{"compound": "Na3VS4 (sodium tetrathiovanadate)", "space_group": "I-43m", "method": "ML-r2SCAN+rVV10", "remark": "without LO-TO splitting", "highest optical phonon frequency at Γ [1/cm]": 474}
{"compound": "Bi6CoO16W2", "space_group": "C2", "method": "ML-r2SCAN+U", "remark": "without LO-TO splitting", "highest optical phonon frequency at Γ [1/cm]": 891}
{"compound": "benitoite-type CaKO9P3", "method": "ML-r²SCAN", "remark": "without LO-TO splitting", "highest optical phonon frequency at Γ [1/cm]": 1318}
{"compound": "CaCdO6Ti2", "space_group": "R3", "method": "ML-HSE", "remark": "without LO-TO splitting", "highest optical phonon frequency at Γ [1/cm]": 740}
{"compound": "Cu9K3Nb5O20Yb", "space_group": "P-3m1", "method": "ML-r²SCAN", "remark": "without LO-TO splitting", "highest optical phonon frequency at Γ [1/cm]": 875}
{"compound": "Mg6O8Si", "space_group": "Fm-3m", "method": "ML-r²SCAN", "remark": "without LO-TO splitting", "highest optical phonon frequency at Γ [1/cm]": 692}
{"compound": "Be4Ga5KS12", "space_group": "P1", "method": "ML-r²SCAN", "remark": "without LO-TO splitting", "highest optical phonon frequency at Γ [1/cm]": 598}
{"compound": "CaO4Ru", "space_group": "P-1", "method": "ML-r²SCAN", "remark": "without LO-TO splitting", "highest optical phonon frequency at Γ [1/cm]": 840}
{"compound": "C5H7CdCl2P3O3", "space_group": "P-1", "method": "ML-r2SCAN+rVV10", "remark": "without LO-TO splitting", "highest optical phonon frequency at Γ [1/cm]": 3205}
{"compound": "Ge2PdS6", "space_group": "P-1", "method": "ML-r2SCAN+rVV10", "remark": "without LO-TO splitting", "highest optical phonon frequency at Γ [1/cm]": 442}
{"compound": "Mo2O9Rb6", "space_group": "Fm-3m", "method": "ML-r²SCAN", "remark": "without LO-TO splitting", "highest optical phonon frequency at Γ [1/cm]": 864}
{"compound": "GeC (germanium carbide)", "space_group": "R3m", "method": "ML-r²SCAN", "remark": "without LO-TO splitting", "highest optical phonon frequency at Γ [1/cm]": 821}
{"compound": "Au3Ca3Pt3Sn4Y4", "space_group": "P6_3mc", "method": "ML-r²SCAN", "remark": "without LO-TO splitting", "highest optical phonon frequency at Γ [1/cm]": 201}
{"compound": "ordered Cs1.2K0.8SrThO4", "space_group": "C2/c", "method": "ML-r²SCAN", "remark": "without LO-TO splitting", "highest optical phonon frequency at Γ [1/cm]": 574}
{"compound": "Ba5Mn4O21Sm8", "space_group": "I4/m", "method": "ML-r2SCAN+U", "remark": "without LO-TO splitting", "highest optical phonon frequency at Γ [1/cm]": 589}
{"compound": "Hf2K2Se5", "space_group": "Cmc2_1", "method": "ML-r²SCAN", "remark": "without LO-TO splitting", "highest optical phonon frequency at Γ [1/cm]": 249}
{"compound": "In3BiRu4O14", "space_group": "R-3m", "method": "ML-PBEsol+U", "remark": "without LO-TO splitting", "highest optical phonon frequency at Γ [1/cm]": 710}
{"compound": "P2O5", "space_group": "C2/m", "method": "ML-r²SCAN", "remark": "without LO-TO splitting", "highest optical phonon frequency at Γ [1/cm]": 1385}
{"compound": "MoO5Sr2", "space_group": "I4cm", "method": "ML-r²SCAN", "remark": "without LO-TO splitting", "highest optical phonon frequency at Γ [1/cm]": 914}
{"compound": "Ba2Cl2CuO2", "space_group": "I4/mmm", "method": "ML-r2SCAN+rVV10", "remark": "without LO-TO splitting", "highest optical phonon frequency at Γ [1/cm]": 460}
{"compound": "BaCaO2", "space_group": "P3121", "method": "ML-r²SCAN", "remark": "without LO-TO splitting", "highest optical phonon frequency at Γ [1/cm]": 548}
{"compound": "LiHg2GaSe4", "space_group": "Pna21", "method": "ML-r²SCAN", "remark": "without LO-TO splitting", "highest optical phonon frequency at Γ [1/cm]": 336}
{"compound": "MgN2Y", "space_group": "Pm-3m", "method": "ML-r²SCAN", "remark": "without LO-TO splitting", "highest optical phonon frequency at Γ [1/cm]": 548}
{"compound": "Ca3Mo2Si4O14", "space_group": "C2/c", "method": "ML-r2SCAN+U", "remark": "without LO-TO splitting", "highest optical phonon frequency at Γ [1/cm]": 1084}
{"compound": "AgBaGaO3", "space_group": "Fmm2", "method": "ML-r²SCAN", "remark": "without LO-TO splitting", "highest optical phonon frequency at Γ [1/cm]": 704}
{"compound": "Cl8H2NaNp", "space_group": "P-1", "method": "ML-r2SCAN+rVV10", "remark": "without LO-TO splitting", "highest optical phonon frequency at Γ [1/cm]": 1548}
{"compound": "Rb3SbSe4", "space_group": "Pnma", "method": "ML-r2SCAN+rVV10", "remark": "without LO-TO splitting", "highest optical phonon frequency at Γ [1/cm]": 262}
{"compound": "BaDy2NiO5", "space_group": "P4_1", "method": "ML-r2SCAN+U", "remark": "without LO-TO splitting", "highest optical phonon frequency at Γ [1/cm]": 690}
{"compound": "Li3O6SbSr2", "space_group": "C2/m", "method": "ML-PBE0", "remark": "without LO-TO splitting", "highest optical phonon frequency at Γ [1/cm]": 670}
{"compound": "O31Sn2Ta2Te6Zr3", "space_group": "P2/c", "method": "ML-PBEsol+U", "remark": "without LO-TO splitting", "highest optical phonon frequency at Γ [1/cm]": 878}
{"compound": "CoHf2MnO6", "space_group": "R3", "method": "ML-r2SCAN+U", "remark": "without LO-TO splitting", "highest optical phonon frequency at Γ [1/cm]": 667}
{"compound": "CeGdH18C10N4O16", "space_group": "C2", "method": "ML-r²SCAN", "remark": "without LO-TO splitting", "highest optical phonon frequency at Γ [1/cm]": 3586}